{"compound": "orthorhombic Li₂SiS₃(110) surface", "space_group": "Cmc2₁", "method": "ML-r²SCAN+rVV10", "γ_surf [J m-2]": 0.47}
{"compound": "rhombohedral TiF₆Fe(022̄1) surface", "space_group": "R3̄m", "method": "ML-PBEsol", "γ_surf [J m-2]": 0.32}
{"compound": "tetragonal Sn₄Zr₇BN₆(001) surface", "space_group": "I4̄m2", "method": "ML-r2SCAN", "γ_surf [J m-2]": 0.45}
{"compound": "monoclinic KN₂H₆I(111̄) surface", "space_group": "C2/c", "method": "ML-r²SCAN+rVV10", "γ_surf [J m-2]": 0.18}
{"compound": "rhombohedral Cu₉Mn₃Ca₂Sb₇(101̄10) surface", "space_group": "R3̄m", "method": "ML-r2SCAN", "γ_surf [J m-2]": 0.66}
{"compound": "tetragonal Y₅TlTe₄(310) surface", "space_group": "I4/m", "method": "ML-r2SCAN", "γ_surf [J m-2]": 0.53}
{"compound": "monoclinic ScSbTe₃(101̄) surface", "space_group": "P2₁/m", "method": "ML-r²SCAN+rVV10", "γ_surf [J m-2]": 0.28}
{"compound": "YNb3C3", "space_group": "Pm", "system": "(10-1) surface", "method": "ML-r²SCAN+rVV10", "γ_surf [J m-2]": 2.26}
{"compound": "monoclinic Sn₅F₁₂(010) surface", "space_group": "P2₁/c", "method": "ML-r²SCAN+rVV10", "γ_surf [J m-2]": 0.28}
{"compound": "monoclinic Sr₅CTa₄O₁₅(101̄) surface", "space_group": "C2/m", "method": "ML-r2SCAN", "γ_surf [J m-2]": 1.05}
{"compound": "CrMn4Co3", "space_group": "P4/mmm", "system": "(113) surface", "method": "ML-r2SCAN", "γ_surf [J m-2]": 2.40}
{"compound": "orthorhombic Au₃Cu₃Sc₂Mg₂(111) surface", "space_group": "Pmmn", "method": "ML-r2SCAN", "γ_surf [J m-2]": 1.27}